According to ML-DFT-r2SCAN, TiZnRbCsO4 (I-4) has a bulk modulus B of 54 GPa. At the ML-r2SCAN with HSE06 band edges level, the point defect V_As in Ga4SrGeAs4 (I-4) (at the chemical potential limit most favorable to the defect) (remark: further charges may be stable) shows a defect formation enthalpy with the Fermi energy at midgap of 1.78 eV. At the ML-r2SCAN+U, with HSE06's ε∞ level, RePdF6 (R-3) shows a static dielectric constant κ of 5.16. At the ML-r2SCAN+rVV10 with HSE06 band edges level, Nb2O5 (110) (B-type pentoxide structure) with an Au (001) overlayer shows an n-SBH of 1.76 eV. At the ML-r2SCAN+rVV10 level, amorphous Si20As26Se54 (remark: a learned potential made the glass) shows an energy of formation from the elements of -0.22 eV atom⁻¹. At the ML-r2SCAN+rVV10 level, C18H14N4O2S (P-1) shows a mh of 9.3 m₀. According to ML-DFT-HSE06, the (10-10) surface of Rb3W2Br9 (P63/mmc) (from the bulk band edges) has an ionization energy of 5.55 eV. According to ML-DFT-r2SCAN, RhLaO3 (P6322) has an average LTC at 300 K excluding isotope scattering, from r2SCAN Boltzmann transport calculations of 7.7 W/(m·K). According to ML-r2SCAN+rVV10, single-layer PtTe2/Pb (100) has an unrelaxed W_sep of 0.49 J m⁻². At the ML-r2SCAN+rVV10 level, ZnCl2 (010) on top of Tb2O2Te (101), coincidence cell 2 (remark: this method failed a lab check) shows an ideal work of separation of 1.02 J m⁻². According to ML-r2SCAN+rVV10, single-layer phosphorene/Ru (10-11) has an unrelaxed W_sep of 4.95 J m⁻². At the ML-DFT-r2SCAN level, Y-doped Cu at 750 K shows a ΔG_seg at grain boundaries of -1.42 eV. According to ML-r2SCAN+rVV10, MgF2 (101) (rutile structure) with a Pd (001) overlayer (remark: this method failed a lab check) has an ideal work of separation of 0.63 J m⁻². At the ML model of a dielectric-dependent hybrid + spin-orbit coupling level, CaZr0.75Hf0.25O3/Y0.5Bi0.5Al0.25Sc0.75O3 on LaAl0.5Y0.5O3(001) (remark: this method failed a lab check) shows a ΔEv (CaZr0.75Hf0.25O3 relative to Y0.5Bi0.5Al0.25Sc0.75O3) of -1.37 eV. According to ML-DFT-r2SCAN, a (201) slab of RuGa (P213) has an electron work function of 4.63 eV. According to ML-DFT-r2SCAN, a (110) slab of Ti2C2O (I4/mmm) has an electron work function of 3.91 eV. At the ML-r2SCAN+rVV10 level, a neutral S vacancy in CdPt2S3 (P-3m1) (S-rich) shows an energy of formation of 2.69 eV. According to ML-DFT-r2SCAN, Si (110) with a V2B3 overlayer, with segregated Pd has a specific interfacial energy of 1.13 J m⁻². At the ML-r2SCAN+rVV10 level, GaCr2Te4 (Fd-3m) shows a predicted band gap of 0.00 eV. At the ML-r2SCAN+rVV10 level, a-Ta–La–O–N (17.7 at.% Ta, 17 at.% La, 56.9 at.% O and 8.5 at.% N) (remark: a learned potential made the glass) shows a Young's modulus of 90 GPa. According to ML-DFT-r2SCAN, MgGa2As2 (P2/m) has an average electron effective mass of 0.204 m₀. At the ML-DFT-r2SCAN level, Si (100) with a ZrMo2 overlayer, with segregated Be shows a specific interfacial energy of 0.01 J m⁻². At the ML-HSE06 + spin-orbit coupling level, the GaSb0.6875As0.3125/In0.5625Al0.4375As0.875P0.125 interface, strained to GaSb (110) (remark: this method failed a lab check) shows a ΔEc (In0.5625Al0.4375As0.875P0.125 relative to GaAs0.3125Sb0.6875) of -0.09 eV. According to ML-r2SCAN with HSE06 band edges, the point defect Po_F in Ag4Mg3SrF20 (C2/c) (remark: further charges may be stable) has a trap level Et − Ev (0/-) of 3.06 eV. At the ML-r2SCAN+rVV10 level, the CaPS3 bilayer (remark: this method failed a lab check) shows a W_sep of 0.203 J m⁻². According to ML-r2SCAN+rVV10, ordered CdSe0.75S0.25 (Pmm2) has a bulk modulus B of 56 GPa. At the ML-r2SCAN with HSE06's shift level, a-LaGeSb (atomic ratio La:Ge:Sb = 34:7:59) (remark: a learned potential made the glass; this method failed a lab check) shows a predicted Tauc gap of 1.36 eV. According to ML-DFT-r2SCAN, a (100) slab of CrBiO4F (C2/c) (from the bulk band edges) has an ionization energy of 8.24 eV. According to an ML model of a dielectric-dependent hybrid + spin-orbit coupling, the KSb0.75Ta0.25O3/PbGe0.5Zr0.5O3 interface, strained to LaInO3 (001) (remark: this method failed a lab check) has a ΔEv (KTa0.25Sb0.75O3 relative to PbZr0.5Ge0.5O3) of -1.05 eV. According to ML-HSE06 + spin-orbit coupling, the Ga0.9375In0.0625As/GaP0.5625As0.4375 interface, strained to InAs0.375P0.625 (001) (remark: this method failed a lab check) has a ΔEv (In0.0625Ga0.9375As relative to GaAs0.4375P0.5625) of 0.09 eV. At the ML-r2SCAN with hybrid band edges level, amorphous PrYO3 on 4H-SiC (remark: a learned potential made the glass; this method failed a lab check; 4f levels left out) shows a conduction band offset (barrier for electrons) of -0.14 eV. According to ML-r2SCAN+rVV10 with HSE06 band edges, the ScAlN2 (010) [wurtzite (10-10)]/Ba3MgNb2O9 (01-11) interface has a ΔEv (ScAlN2 relative to Ba3MgNb2O9) of 1.87 eV.